orthorhombic Zr2Si7Rh5 (space group Pmm2, No. 25)
functional: ML-DFT (r2SCAN)
elastic constant (C12): 130 GPa

tetragonal Ba2Ca2Y2N (space group I41/amd, No. 141)
functional: ML-DFT (r2SCAN)
density: 3.4 g/cm³

rhombohedral GaCrF6 (space group R-3, No. 148)
functional: ML-r²SCAN+U shifted to the HSE06 gap
efficiency of an ideal solar cell 0.5 μm thick by direct absorption: 0 %

MoC(10−10)–Pt3Sn(111) interface
functional: ML-r²SCAN+rVV10
spacing: 1.9 Å

triclinic Ti4Ni3Pd (space group P-1, No. 2)
functional: ML-DFT (r2SCAN)
spin polarisation at Fermi level: 12 %

Ni7GaSb2 (space group I4/mmm)
functional: ML-DFT (r2SCAN)
remark: probably metallic, and in good metals electrons carry most of the heat
minimum lattice thermal conductivity: 1.0 W/(m K)

orthorhombic Rb2MgCl4 (space group Pnma, No. 62)
functional: ML-r²SCAN+rVV10
distance to the next conduction band: 1.1 eV

triclinic C12H8BrCrN2 (space group P-1, No. 2)
functional: ML-r²SCAN+rVV10
Debye temperature: 259 K

Mn2Mo3Zn (space group P4/mmm)
functional: ML-DFT (r2SCAN)
lowest plasmon: 15 eV

orthorhombic PbRhMg4 (space group Cmcm, No. 63)
functional: ML-DFT (r2SCAN)
width of hyperbolic range: 0.00 eV

orthorhombic LaSc7O12 (space group Ccc2, No. 37), at 300 K
functional: ML-DFT (r2SCAN)
tunnelling percent of conductivity: 21

Rb2Si2IClO12 (space group P312)
functional: ML-DFT (r2SCAN)
isochoric specific heat at 298 K: 0.52 J/(g K)

tetragonal MgAg4 (space group I4/m, No. 87)
functional: ML-DFT (r2SCAN)
elastic constant (C12): 66 GPa

MgBe3Te4 (space group I-42m)
functional: ML-r²SCAN+rVV10
isochoric specific heat at 298 K: 0.31 J/(g K)

cubic Ba2CoP6 (space group Fm-3m, No. 225)
functional: ML-DFT (r2SCAN)
net magnetic moment: 0.01 μB/atom

delafossite NdCuO2
functional: ML-r²SCAN shifted to the HSE06 gap
refractive index at 589 nm (across c): 2.2

orthorhombic Rb2ZnTe2 (space group Ibam, No. 72)
functional: ML-r²SCAN with spin–orbit coupling
valence spin splitting coefficient α: 0.000 eV Å

K2SrTh2Te6O24 (space group P-1)
functional: ML-r²SCAN with spin–orbit coupling
conduction spin splitting: 0 meV

triclinic Hf4Ti3Ga3N9 (space group P1, No. 1)
functional: ML-DFT (r2SCAN)
volume: 12 Å³/atom

Ba2Si2MoSe3O15 (space group C2/m)
functional: ML-r²SCAN with spin–orbit coupling
r2SCAN gap with the coupling: 2.9 eV

triclinic ZnAs (space group P-1, No. 2)
functional: ML-DFT (r2SCAN)
isochoric specific heat at 298 K: 0.33 J/(g K)

monoclinic Ag2P3 (space group C2/m, No. 12), S_P, in the growth that favours it most
functional: ML-r²SCAN with HSE06 band edges
remark: further charges may be stable
formation energy with Fermi level at valence band top (charge -1): 2.4 eV

Ca3Ga2Li3 (space group Cmcm)
functional: ML-DFT (r2SCAN)
mean interband ε2 from 800 to 2500 nm: 33

orthorhombic Mg5Ga2Sn2 (space group Cmce, No. 64)
functional: ML-DFT (r2SCAN)
lowest plasmon: 13 eV